# A fitted model's guesses for real and hypothetical materials (not calculations)

amorphous Si66Li27Zn7 oxide by ML-DFT (r2SCAN) (remark: a learned potential made the glass) -> total dielectric constant (electronic + ionic) 5.48
Mn [P4132], dilute Nb solute by ML-DFT (r2SCAN) -> enthalpy of dissolution of the solute from its elemental form 0.06 eV
NbSc on amorphous HfO2 by ML-DFT (r2SCAN) (remark: a learned potential made the glass) -> W_sep (unrelaxed) 3.98 J/m²
GeSbSe glass (atomic ratio Ge:Sb:Se = 31:50:19) by ML-r2SCAN+rVV10 (remark: a learned potential made the glass) -> E_form 0.06 eV/atom